# Properties predicted by machine learning for real and hypothetical materials

Pt4SnIn (Amm2, orthorhombic) by ML-DFT-r2SCAN => imaginary part of the interband dielectric function at 0.75 eV 39
Cr6Ir7Al16 (Fm-3m, cubic) by ML-DFT-r2SCAN => imaginary part of the interband dielectric function at 0.75 eV 39
ErMn (Cmcm, orthorhombic) by ML-DFT-r2SCAN => imaginary part of the interband dielectric function at 0.75 eV 37
CaSnGe (P63/mmc) by ML-DFT-r2SCAN => imaginary part of the interband dielectric function at 0.75 eV 4.0